Source of all values: a machine-learned model estimating the named method's output, not calculations or measurements. Some random noise has been added.

This section concerns TiN(001)/Si2N2O(110) (sinoite structure) with Al at 0.50 monolayer coverage between film and substrate (remark: this method failed its lab check), whose interfacial work of separation (both surfaces relaxed, impurity retained by the one that binds it more strongly) in ML-r2SCAN+rVV10 is about 1.8 J m-2.
Using ML-r2SCAN, we find that the relaxed interfacial work of separation for NiAl(110) on NiSi(111) (MnP structure) with 0.44 ML of O where the two meet (remark: not checked against measurements) is 1.1 J m-2.
For the relaxed work of separation (cost per unit area of detaching the film, with the impurity on the more favourable face) for Cu(111) on NiGe(111) (MnP structure) with 3.7 atoms/nm² of O where the two meet (remark: not checked against measurements), the ML-r2SCAN value is 1.5 J m-2.
Q: What is the ML-r2SCAN+rVV10 relaxed film-substrate work of separation for Au(111) on NbC(110) (rock salt structure) with 7.1 F atoms per square nanometre between them (remark: this method has passed no lab check, and failed one on pairs that react)? A: 0.5 J m-2.
System: Au(001) bonded to HfO2(111) (baddeleyite structure) with 13.3 atoms of Ti per square nanometre in between (remark: not checked against measurements); functional: ML-r2SCAN; work of separation (relaxed, with the impurity staying on whichever surface gives the lower energy): 1.8 J m-2.
Result for Sb(0001) on S-terminated Ti2SC(0001) (211 MAX structure) with Mg at 1.14 monolayer coverage between them (remark: this method has passed no lab check, and failed one on pairs that react), ML-r2SCAN+rVV10 level, relaxed work of adhesion: about 1.4 J m-2.
Estimated work of separation (relaxed, with the impurity staying on whichever surface gives the lower energy) for the Au(111)/KCl(001) (rock salt structure) boundary decorated with O at a coverage of 0.56 ML (remark: not checked against measurements) (ML-r2SCAN): about 0.28 J m-2.
Within the ML-r2SCAN+rVV10 approximation, the relaxed separation energy per unit area for Sn(100) on LiF(001) (rock salt structure) with O at 1.12 monolayer coverage between them (remark: this method failed a lab check: a work of adhesion's change between two substrates) takes the value 0.29 J m-2.
